Estimates from a network trained on simulations (not first-principles results):

At the ML-r2SCAN meta-GGA level, Sb solute in Cu at 800 K shows a free energy of segregation to grain boundaries of -0.71 eV. According to ML-r2SCAN meta-GGA, O solute in Pt at 800 K has a free energy of segregation to grain boundaries of -0.47 eV. According to ML-r2SCAN meta-GGA, Os solute in Ni at 650 K has a free energy of segregation to grain boundaries of -0.15 eV. According to ML-r2SCAN meta-GGA, Ru solute in Pd at 750 K has a free energy of segregation to grain boundaries of -0.16 eV. At the ML-r2SCAN meta-GGA level, I in Pt at 400 K shows a free energy of segregation to grain boundaries of -1.11 eV. At the ML-r2SCAN meta-GGA level, N solute in Pd at 550 K shows a free energy of segregation to grain boundaries of -0.38 eV. At the ML-r2SCAN meta-GGA level, Te in Ti at 600 K shows a free energy of segregation to grain boundaries of -0.45 eV. At the ML-r2SCAN meta-GGA level, Mn solute in Rh at 400 K shows a free energy of segregation to grain boundaries of -0.14 eV. At the ML-r2SCAN meta-GGA level, N solute in Cu at 900 K shows a free energy of segregation to grain boundaries of -0.56 eV. According to ML-r2SCAN meta-GGA, In solute in Au at 650 K has a free energy of segregation to grain boundaries of -0.25 eV. At the ML-r2SCAN meta-GGA level, Tc solute in Ta at 700 K shows a free energy of segregation to grain boundaries of -0.18 eV. At the ML-r2SCAN meta-GGA level, Na solute in Ag at 750 K shows a free energy of segregation to grain boundaries of -0.24 eV. According to ML-r2SCAN meta-GGA, Br solute in Cu at 700 K has a free energy of segregation to grain boundaries of -1.12 eV. At the ML-r2SCAN meta-GGA level, Be solute in Cu at 800 K shows a free energy of segregation to grain boundaries of -0.40 eV. At the ML-r2SCAN meta-GGA level, Pb solute in Ir at 900 K shows a free energy of segregation to grain boundaries of -1.27 eV. At the ML-r2SCAN meta-GGA level, Ru in Al at 850 K shows a free energy of segregation to grain boundaries of -0.47 eV. At the ML-r2SCAN meta-GGA level, Mg solute in Ta at 450 K shows a free energy of segregation to grain boundaries of -0.65 eV. According to ML-r2SCAN meta-GGA, Hf solute in Cu at 800 K has a free energy of segregation to grain boundaries of -0.83 eV. At the ML-r2SCAN meta-GGA level, Sn solute in Ru at 500 K shows a free energy of segregation to grain boundaries of -0.70 eV. According to ML-r2SCAN meta-GGA, In in Pt at 750 K has a free energy of segregation to grain boundaries of -0.16 eV. At the ML-r2SCAN meta-GGA level, Tc solute in Cu at 550 K shows a free energy of segregation to grain boundaries of -0.30 eV. At the ML-r2SCAN meta-GGA level, In in Ag at 700 K shows a free energy of segregation to grain boundaries of -0.12 eV. At the ML-r2SCAN meta-GGA level, Pt solute in W at 500 K shows a free energy of segregation to grain boundaries of -1.76 eV. At the ML-r2SCAN meta-GGA level, Li in Al at 800 K shows a free energy of segregation to grain boundaries of -0.21 eV. According to ML-r2SCAN meta-GGA, Cl solute in Al at 550 K has a free energy of segregation to grain boundaries of -1.41 eV. At the ML-r2SCAN meta-GGA level, B solute in Co at 600 K shows a free energy of segregation to grain boundaries of -1.46 eV. According to ML-r2SCAN meta-GGA, F solute in Cu at 500 K has a free energy of segregation to grain boundaries of -0.97 eV. At the ML-r2SCAN meta-GGA level, Pb in Ru at 600 K shows a free energy of segregation to grain boundaries of -1.01 eV. According to ML-r2SCAN meta-GGA, C solute in Al at 500 K has a free energy of segregation to grain boundaries of -0.49 eV. At the ML-r2SCAN meta-GGA level, Zn solute in Ni at 750 K shows a free energy of segregation to grain boundaries of -0.17 eV. At the ML-r2SCAN meta-GGA level, Se solute in Rh at 450 K shows a free energy of segregation to grain boundaries of -1.15 eV. According to ML-r2SCAN meta-GGA, N in Rh at 500 K has a free energy of segregation to grain boundaries of -0.93 eV.